Surrogate-model predictions

Te diffusing interstitially in HfO2 (space group No. 29) (polar orthorhombic, 2+ charge state) was studied in surrogate HSE, where its migration barrier equals 1.48 eV.
As diffusing interstitially in WSe2 (space group No. 194) (bulk 2H, 3+ charge state) was studied in ML-estimated HSE, where its migration barrier equals 1.33 eV.
Within ML-r²SCAN, Re migration by the interstitial mechanism in In2O3 (space group Ia-3) (bixbyite, charge +5) is found to have a migration barrier of 1.75 eV.
La migration by the interstitial mechanism in AlAs (space group F-43m) (zinc-blende, charge +1) was studied in ML-predicted r²SCAN, where its migration barrier equals 1.45 eV.
Ta diffusing interstitially in InGaZnO4 (space group No. 10) (ordered crystalline, 4+ charge state) was studied in ML-predicted HSE, where its migration barrier equals 1.4 eV.
Ni migration by the interstitial mechanism in Cu2O (space group Pn-3m) (cuprite, charge +2) was studied in estimated r²SCAN, where its migration barrier equals 0.72 eV.
N migration by the interstitial mechanism in SiC (space group P63mc) (4H, charge +3) was studied in ML-HSE, where its migration barrier equals 1.68 eV.
Within ML-predicted r²SCAN, Hf diffusing interstitially in CdTe (space group No. 216) (zinc-blende, 1+ charge state) is found to have a migration barrier of 1.31 eV.
Diffusion of Ga-site W via Ga vacancies in GaAs (space group No. 216) (zinc-blende, 2- charge state) was studied in surrogate r²SCAN, where its migration barrier equals 2.35 eV.
Lu diffusing interstitially in LaAlO3 (space group No. 167) (rhombohedral, 1+ charge state) was studied in estimated r²SCAN, where its migration barrier equals 1.42 eV.
Within estimated r²SCAN, S migration by the vacancy mechanism in ZrSiO4 (space group I41/amd) (zircon-type, on O's site, paired with a vacancy of O, charge 0) is found to have a migration barrier of 4.03 eV.
Within ML-estimated r²SCAN, Ga migration by the vacancy mechanism in ZnSe (space group F-43m) (zinc-blende, on Se's site, paired with a vacancy of Se, charge +3) is found to have a migration barrier of 1.66 eV.
Diffusion of W-site Mn via W vacancies in W (space group No. 229) (bcc) was studied in ML-estimated r²SCAN, where its migration barrier equals 1.94 eV.
Within surrogate HSE, diffusion of O-site As via O vacancies in SnO (space group No. 129) (tetragonal, 1- charge state) is found to have a migration barrier of 2.3 eV.
Within ML-r²SCAN, As migration by the interstitial mechanism in HfZrO4 (space group Pc) (ordered ferroelectric, charge +3) is found to have a migration barrier of 2.1 eV.
Au diffusing interstitially in La2O3 (space group No. 164) (hexagonal, 3+ charge state) was studied in surrogate HSE, where its migration barrier equals 1.15 eV.
Within estimated HSE, Nb diffusing interstitially in GeO2 (space group No. 136) (rutile, 5+ charge state) is found to have a migration barrier of 1.49 eV.
Diffusion of Ti-site Se via Ti vacancies in TiSi2 (space group No. 70) (C54) was studied in ML-r²SCAN, where its migration barrier equals 4.09 eV.
Within ML-HSE, diffusion of Y-site La via Y vacancies in YOF (space group No. 166) (rhombohedral, 3- charge state) is found to have a migration barrier of 3.13 eV.
Diffusion of Ti-site Y via Ti vacancies in TiO2 (space group No. 141) (anatase, 5- charge state) was studied in ML-HSE, where its migration barrier equals 2.35 eV.
Within estimated HSE, Zn diffusing interstitially in Si3N4 (space group No. 176) (β-phase, 2+ charge state) is found to have a migration barrier of 0.07 eV.
Diffusion of Ga-site B via Ga vacancies in GaSb (space group No. 216) (zinc-blende, 2- charge state) was studied in estimated r²SCAN, where its migration barrier equals 2.08 eV.
Within surrogate r²SCAN, Sn migration by the vacancy mechanism in ZrN (space group Fm-3m) (rock-salt, on N's site, paired with a vacancy of N) is found to have a migration barrier of 4.31 eV.
Diffusion of Zn-site Nb via Zn vacancies in ZnO (space group No. 186) (wurtzite, 1+ charge state) was studied in ML-predicted HSE, where its migration barrier equals 1.79 eV.